Estimated by a model fitted to DFT

estimated r²SCAN+rVV10 predicts that Fm-3m Co2MnSn(110) on I-42m Cu2CdSiTe4(001) (remark: this method failed a lab check: work of separation) has a separation work of 1.23 J/m^2.
estimated r²SCAN+rVV10 predicts that the Re-terminated rhenium diboride-type ReB2 (0001)/CuAu (101) interface (remark: this method has passed no lab check, and failed one on pairs that react) has an ideal work of separation (W_sep) of 3.74 J/m^2.
estimated r²SCAN+rVV10 predicts that orthorhombic Cu2CdSiS4 (110) deposited on tetragonal RbN3 (101) has a separation work of 0.59 J/m^2.
estimated r²SCAN+rVV10 gives hexagonal Ru (0001) deposited on orthorhombic CaH2 (100) (remark: this method failed a lab check: work of separation) a separation work of 2.3 J/m^2.
estimated r²SCAN+rVV10 predicts that the rock salt-type HfC (001)/Be (0001) interface (remark: this method has passed no lab check, and failed one on pairs that react) has an ideal work of separation (W_sep) of 2.14 J/m^2.
estimated r²SCAN+rVV10 predicts that Fd-3m PrMg2(110) on Fm-3m NaBr(100) (remark: this method failed a lab check: work of separation) has a separation work of 0.43 J/m^2.
estimated r²SCAN+rVV10 gives cubic CdSe (110) deposited on rhombohedral B6As (10-11) a separation work of 1.44 J/m^2.
estimated r²SCAN+rVV10 gives tetragonal TiAl (101) deposited on cubic Rh2P (111) a separation work of 3.54 J/m^2.
estimated r²SCAN+rVV10 predicts that tetragonal Co2B (110) deposited on monoclinic V2O5 (001) (remark: this method failed a lab check: work of separation) has a separation work of 2.13 J/m^2.
estimated r²SCAN+rVV10 gives cubic Pd (111) deposited on orthorhombic PtGe (011) a separation work of 3.13 J/m^2.
estimated r²SCAN+rVV10 gives C2/m TaAs2(20-1) on Fddd TiSi2(001) a separation work of 2.28 J/m^2.
estimated r²SCAN+rVV10 predicts that cubic K (100) deposited on cubic ScAl3 (100) has a separation work of 0.75 J/m^2.